Crystal; Space group; Functional; High-frequency dielectric constant
Sc2ZnHgS5; P21; ML-HSE; 6.64
LiC₁₀Ge₄H₄S₄Cl₂; No. 2; ML-HSE; 4.97
NaTb2CuS4; P31; ML-HSE; 5.77
MgLu₂Se₂S₂; No. 166; ML-HSE; 5.56
RbLa4Co2Ag7Mo2O18; P1; ML-HSE; 4.72
RbAl₃As₂Te₂; No. 115; ML-HSEsol; 6.67
Cu₃BAsO₆; No. 15; ML-r²SCAN+U and HSE06; 3.91
LaIrO₄; No. 14; ML-PBEsol+U; 13.3